Output of a DFT surrogate for real and hypothetical materials (not simulated directly).

formula  functional  electron barrier [eV]
Ag(111) on SnO2(110) (rutile structure)  ML-r2SCAN+rVV10 with HSE06 band edges  -0.28